Values estimated by a neural network for materials that may not exist (not simulated directly):

formula; symmetry; system; method; remark; result
NiRu₂(AsO₄)₃; R-3c, rhombohedral; -; ML-r²SCAN+U; -; modulus of elasticity in shear 52 GPa
TaGeTe; P4/nmm, tetragonal; -; ML-r2SCAN; -; bulk modulus K 40.5 GPa
LaYO₃/BiIn₀.₅Y₀.₅O₃ heterostructure on a (001) PrScO₃ substrate; -; -; an ML model of a dielectric-dependent hybrid + spin-orbit coupling; this method failed a lab check; valence-band offset (first layer minus the second layer) -0.88 eV
ordered Mg₀.₅Zn₀.₅BeS₂; I-4, tetragonal; -; ML-HSE06; -; ion-clamped dielectric constant 4.67
Sr₂NBr (0001)/Al₆Ge₅ (10-11) heterojunction; -; -; ML-r²SCAN+rVV10 with HSE06 band edges; -; valence-band offset (film minus the substrate) -1.24 eV
SrRh₃Au₂; P6/mmm, hexagonal; -; ML-r2SCAN; -; E_form -0.23 eV atom⁻¹
MgGe2Bi2; P3; (2-1-11) surface; ML-r²SCAN+rVV10; -; work function 4.15 eV
TiHoSi₂; P4/mmm, tetragonal; (110) facet; ML-r2SCAN; -; work function 3.85 eV